Calculated results with some random noise added

* monoclinic HfO2, Y on the Hf site adjacent to La on the Hf site (Y_Hf–La_Hf): approximate HSE06 binding energy of the complex (Fermi energy at the conduction band edge, energy released on pairing) 0 eV